Surrogate-model predictions

Calculations on interstitial molybdenum diffusion in Ga2O3 (#12) (β-phase, charge state +3) with ML-DFT (r2SCAN) yield a migration barrier of 1.39 eV.